ML estimates for real and hypothetical materials (not simulated directly)

At the ML-r2SCAN on a learned potential's paths level, Gd vacancy (V$_{Gd}$) diffusion in IrGd$_2$O$_5$ (Pnma, #62) (ion charge: 2, path: the easiest) shows a migration barrier of 2.33 eV.
According to ML-r2SCAN on a learned potential's paths, Pd vacancy (V$_{Pd}$) diffusion in InPd$_3$ (P2/m, #10) (path: the easiest) has a migration barrier of 0.93 eV.
According to ML-r2SCAN on a learned potential's paths, Rh hopping between interstitial positions in Rh$_4$Sr$_2$La (Immm, #71) (path: the easiest) has a migration barrier of 0.63 eV.
According to ML-r2SCAN on a learned potential's paths, Ni migration by the vacancy mechanism in Ni6In2O (Fm-3m) (path: the easiest) has a migration barrier of 0.95 eV.